Neural-network predictions (not calculations):

With ML-r²SCAN, quasi-harmonic to first order, we obtain for Cd$_2$ZnSe$_3$ (#9) a mean linear thermal expansion at 300 K by r2SCAN of 5.7 10⁻⁶/K.

With ML-DD-RSH-CAM, we obtain for O on Te's site in CsS2Te3 (Pnma) (remark: further charges may be stable) a transition level above valence band (0/-1) of 1.17 eV.

Calculations on KMnF$_4$ (potassium tetrafluoromanganate(III)) (#14) with ML-r²SCAN+U and HSE06 yield a static dielectric constant of 6.32.

With ML-DFT (r2SCAN), we obtain for Au$_2$SiS$_3$ (#58) a mean electron effective mass of 0.45 m_e.

With ML-DFT (r2SCAN), we obtain for MgCoGe (#62) a mean linear thermal expansion at 300 K of 13.6 ppm/K.

With ML-DFT (r2SCAN), we obtain for CaYAg$_4$Hg$_5$Pt$_5$ (#139) a formation energy of -0.37 eV/atom.

With ML-r²SCAN+rVV10 with HSE06 band edges, we obtain for monolayer ZrS$_2$/ZrSiSe (remark: this method failed a lab check) an electron barrier of 0.28 eV.

With ML-DFT (r2SCAN), we obtain for a-SiYON (34.6 at.% Si, 3.4 at.% Y, 37.2 at.% O and 24.8 at.% N) (remark: a learned potential made the glass) a formation energy of -2.14 eV/atom.

With ML-DFT (r2SCAN), we obtain for Ca$_2$SnS$_3$(0001) (#164) a surface energy of 0.30 J/m2.

With ML-hybrid DFT (HSE06), we obtain for Ho on Th's site in ThNI (P4/nmm) (remark: further charges may be stable; 4f levels left out) a transition level above valence band (+1/0) of 0.32 eV.

With ML-HSE06, on the structure from r²SCAN+D4, we obtain for Ga$_3$Ge$_7$Te$_2$Se$_2$ (#62) an electronic permittivity in HSE06 of 11.1.

Calculations on CaPd2Al (P63/mmc) with ML-DFT (r2SCAN) yield an estimated band gap of 0.00 eV.

Calculations on SiGe (90.625% Ge)/SiGe (46.875% Ge), coherently strained to (001)-oriented Ge with ML-HSE06 + spin-orbit coupling (remark: this method failed a lab check) yield an electron barrier from the first layer into the second of -0.39 eV.

Calculations on a crystalline OsC gate on a-HfSiO$_4$, interfacial oxygen 7 nm⁻² with ML-DFT (r2SCAN) (remark: a learned potential made the glass) yield a unrelaxed work of separation of 1.20 J/m².

With ML-DFT (r2SCAN), we obtain for Y$_2$Sc$_2$SbCS$_2$ (#1) a shear modulus of 59 GPa.

Calculations on Cu on Ge's site in GeSe2 (P21/c) with ML-hybrid DFT (HSE06) (remark: further charges may be stable) yield a transition level above valence band (0/-1) of 0.90 eV.

Calculations on CaBiGeO6 (P-31c) with ML-DFT (r2SCAN) (remark: without LO-TO splitting) yield a highest zone-center phonon frequency of 642 cm-1.

With ML-r²SCAN, quasi-harmonic to first order, we obtain for CaYBiSe$_4$ (#10) a mean linear thermal expansion at 300 K by r2SCAN of 12.3 10⁻⁶/K.

With ML-r²SCAN+rVV10, we obtain for the (01-12) surface of Zn2GeS4 (P-3m1) a surface energy of 0.32 J/m2.

Calculations on amorphous Ca69Ta19Y12 with ML-DFT (r2SCAN) (remark: a learned potential made the glass) yield a density of 3.12 g/cm³.

With ML-DFT (r2SCAN), we obtain for Ca$_4$Ga$_3$ (#166) a plasma frequency of 2.81 eV.

With ML-r²SCAN+rVV10, we obtain for K$_5$Ti$_{10}$Al$_2$Ga$_3$O$_{30}$ (#13) (remark: without LO-TO splitting) a highest zone-center phonon frequency of 958 cm-1.

Calculations on SrMgZn$_2$Ge$_2$ (#164) with ML-DFT (r2SCAN) yield a shear modulus of 36.3 GPa.

With ML-DFT (r2SCAN), we obtain for β-Ga$_2$O$_3$(001) covered by Pt$_3$In an interface energy of 1.46 J/m².

Calculations on Fe at the Ga position in Ba$_2$YGaTe$_5$ (#36) with ML-hybrid DFT (HSE06) (remark: further charges may be stable) yield a transition level above valence band (0/-1) of 0.52 eV.

With ML-r²SCAN with hybrid band edges, we obtain for SiGe with an a-Ti$_{0.9}$Hf$_{0.1}$O$_2$ overlayer (remark: a learned potential made the glass; this method failed a lab check) an electron barrier of 0.51 eV.

Calculations on a Nb$_3$Pt gate on a-ZrO$_2$, interfacial oxygen 7 nm⁻² with ML-DFT (r2SCAN) (remark: a learned potential made the glass) yield a unrelaxed work of separation of 3.14 J/m².

With ML-DFT (r2SCAN), we obtain for Ca solute in Al at 850 K a free energy of segregation to grain boundaries of -1.06 eV.

Calculations on Mg3Fe9O16 (I-42d) with ML-r²SCAN+U yield a shear modulus of 73 GPa.

Calculations on Zn solute in Ir at 600 K with ML-DFT (r2SCAN) yield a free energy of segregation to grain boundaries of -0.31 eV.

With ML-DFT (r2SCAN), we obtain for amorphous B67Zr17Si10Al6 oxynitride with 14% N (remark: a learned potential made the glass) a static dielectric constant of 6.50.

With ML-r²SCAN+rVV10, we obtain for the (10-1) face of La3AuTe2 (C2/m, No. 12) a surface energy of 0.71 J/m2.